ML estimates for known or invented materials

Formula	Space group	System	Method	Remark	Result
monoclinic YDyO₃	C2, #5	(110) surface plane, from the bulk band edges	ML-HSE06	4f levels left out	ionisation energy 5.9 eV
amorphous Sr54Mg35Ir11 oxide	-	-	ML-r2SCAN	a learned potential made the glass	static k value 13
rhombohedral Ni₃MnSbTe₅	R3m, #160	-	ML-r2SCAN	-	incompressibility 56 GPa
P21 Te2O5(10-1) on F-43m ZnTe(110)	-	-	ML-r²SCAN+rVV10 with HSE06 band edges	-	valence band discontinuity ΔEv (positive if higher in the film) -2.7 eV
non-crystalline Al₀.₅₅Nb₀.₄₅O₁.₉₅	-	-	ML-r²SCAN+rVV10	a learned potential made the glass	gravimetric density 4.0 g/cm^3
Ru2B3 on Ge(111)	-	-	ML-r2SCAN	-	γ_int 1.2 J/m²
tetragonal Sc₂CuTe₂F₄	I4₁/amd, #141	-	ML-r²SCAN+rVV10	-	predicted bandgap 0.0 eV
TiVW2	Pm	-	ML-r2SCAN	-	plasma energy ħω_p 4.9 eV
film of ZrGe₂ on AlN(0001)	-	-	ML-r²SCAN with HSE06 band edges	this method failed a lab check	n-type SBH 2.5 eV
monolayer MoSSe (S side down) on TaN(100)	-	-	ML-r²SCAN+rVV10 with HSE06 band edges	this method failed a lab check	n-type SBH 0.4 eV
NaCl(100)/tetragonal BaTiO₃(110)	-	-	ML-r²SCAN+rVV10	this method failed a lab check	work of separation 0.6 J/m²
orthorhombic Ca₃As₄	Fdd2, #43	V_Ca migration, path: the easiest	ML-r²SCAN+rVV10 on a learned potential's paths	-	activation energy for migration 1.0 eV
P2/c MgWO4(010) on Cmcm CaPtO3(110)	-	-	ML-r²SCAN+rVV10 with HSE06 band edges	-	valence band discontinuity ΔEv (positive if higher in the film) -2.0 eV
rhombohedral Al₈MoZr₃	R3m, #160	(112̄0) surface plane	ML-r2SCAN	-	surface energy per unit area 1.7 J/m²
rhombohedral AlZr₂N	R3m, #160	neutral vacancy on the zirconium sublattice (V_Zr), Zr-rich limit	ML-r2SCAN	-	E_form 3.6 eV
clinobarylite (Be₂BaSi₂O₇)	-	nickel replacing beryllium (Ni_Be)	ML-HSE06	further charges may be stable	E(0/1−) - E_VBM 5.1 eV
orthorhombic EuTeO₃Br	Pnma, #62	(001) surface plane, from the bulk band edges	ML-r2SCAN	-	ionisation energy 6.8 eV
SiGe₃ channel with an a-PoO₂ dielectric	-	-	ML-r²SCAN with hybrid band edges	a learned potential made the glass; this method failed a lab check	conduction band discontinuity (insulator minus the semiconductor) 0.5 eV
PbZr₀.₇₅Sn₀.₂₅O₃/Ba₀.₅Sr₀.₅TiO₃ heterojunction (substrate: PbSnO₃(001))	-	-	an ML model of a dielectric-dependent hybrid with spin–orbit coupling	this method failed a lab check	valence band discontinuity ΔEv (positive if higher in the first layer) 0.4 eV
orthorhombic AlZnGeN₃	Pna2₁, #33	(120) surface plane, from the bulk band edges	ML-r2SCAN	-	ionisation energy 6.2 eV
non-crystalline Al₀.₅₈La₀.₁₈Mg₀.₁₅Nb₀.₀₉O₁.₅₁	-	-	ML-r²SCAN+rVV10	a learned potential made the glass	gravimetric density 4.1 g/cm^3
In0.125Al0.8125Ga0.0625N/In0.1875Al0.8125N on AlN(0001)	-	-	ML-HSE06 with spin–orbit coupling	this method failed a lab check	conduction band discontinuity ΔEc (positive if higher in the second layer) -0.3 eV
tetragonal W₂MnMg₄HfN₈	I4/mmm, #139	-	ML-r2SCAN	-	plasma energy ħω_p 3.0 eV
filled skutterudite Fe₄LaP₁₂	-	pair of Fe_La and La_Fe antisite defects, charge: 0	ML-r2SCAN	-	energy cost of swapping two nearby atoms 7.3 eV